# A fitted model's guesses for known or invented materials (not first-principles results)

a-Zr0.51Ta0.49O2.245
functional: ML-DFT (r2SCAN)
remark: a learned potential made the glass
static relative permittivity ε_r: 21.3

C8H4MnO4 (space group P1)
functional: ML-r2SCAN+rVV10
bulk modulus: 21.1 GPa

CaCo2GeN (space group #63)
functional: ML-DFT (r2SCAN)
bulk modulus: 126 GPa

Pr2Sb4ScY (space group #10)
functional: ML-r2SCAN+rVV10
elastic shear modulus: 37.9 GPa

orthorhombic Pt3Ge2(100) with a cubic GaP(111)B overlayer
functional: ML-r2SCAN+rVV10
remark: this method failed a lab check
work of interfacial separation: 2.50 J m-2

Sb(0001) bonded to MgSiN2(010) (β-NaFeO2 structure)
functional: ML-r2SCAN+rVV10 with HSE06 band edges
n-type barrier height: 3.18 eV

Fe15Li2Y2 (space group #166)
functional: ML-DFT (r2SCAN)
formation energy from the elements: 0.07 eV/atom

HfO10Ti4 (space group #164)
functional: ML-hybrid DFT (HSE06)
predicted E_gap: 3.64 eV

La11Zn3Ni9Rh (space group P-62m)
functional: ML-DFT (r2SCAN)
predicted E_gap: 0.00 eV

CdS2 (space group #205), bromine at the sulfur position (Br_S)
functional: ML-r2SCAN with HSE06 band edges
remark: further charges may be stable
transition level ε(−1/0) measured from the VBM: 0.60 eV

cubic BP(110)/rhombohedral CdCN2(11-20) heterojunction
functional: ML-r2SCAN+rVV10 with HSE06 band edges
barrier height for holes going from the film to the substrate: 1.42 eV

(100) Cu2O4Si surface (space group #227)
functional: ML-DFT (r2SCAN)
IP: 6.47 eV

(112) SeTa2 surface (space group #130)
functional: ML-r2SCAN+rVV10
γ_surf: 0.87 J m-2

(010) AlAs2LiNa2 surface (space group #64)
functional: ML-DFT (r2SCAN)
γ_surf: 0.33 J m-2

(110) Ag4Ge2S7SeZn2 surface (space group #121), from the bulk band edges
functional: ML-DFT (r2SCAN)
IP: 6.03 eV

F8In2Mg3 (space group #12)
functional: ML-r2SCAN+rVV10
elastic shear modulus: 10.8 GPa

Au2Zn4Zr3 (space group #12)
functional: ML-DFT (r2SCAN)
bulk modulus: 124 GPa

Ge6Mg5Zn (space group #65)
functional: ML-DFT (r2SCAN)
plasma frequency: 7.41 eV

a-Si0.52Y0.42Al0.06O1.76
functional: an ML model of a learned potential
ρ: 3.61 g/cm³

B4SbSi3 (space group Pmmm)
functional: ML-DFT (r2SCAN)
bulk resistivity at room temperature: 10.2 micro-ohm cm

(010) Cu5GaNb2Ni2 surface (space group #2)
functional: an ML model of the study of adsorption in HSE06+D4 (starting from r2SCAN's structures)
HSE06+D4 adsorption energy of hydrogen: -0.95 eV

K2O5S2 (space group #11)
functional: ML-DFT (r2SCAN)
formation energy from the elements: -1.69 eV/atom

a-Hf0.84Mg0.1Y0.06O1.87
functional: ML-DFT (r2SCAN)
remark: a learned potential made the glass
static relative permittivity ε_r: 18.8

CoY on an amorphous HfO2 substrate
functional: ML-DFT (r2SCAN)
remark: a learned potential made the glass
unrelaxed work of adhesion: 3.14 J m-2